ML-r²SCAN+rVV10 predicts that a-Ge–As–Se–S (4 at.% Ge, 35 at.% As, 56 at.% Se and 5 at.% S) (remark: a learned potential made the glass) has a formation energy relative to the pure elements of -0.05 eV per atom. ML-r²SCAN+rVV10 gives AgGaSe2(110) deposited on CrN(100) (remark: this method failed a lab check) a W_sep of 0.83 J/m^2. ML-HSE gives ThPaCo2I12 [C2/m, no. 12] a predicted bandgap of 2.41 eV. ML-r²SCAN with HSE06 band edges predicts that a Si_{Al} center in ordered In0.5Al1.5O3 [R-3, no. 148] (remark: further charges may be stable) has an E(+1/0) - E_VBM of 5.24 eV.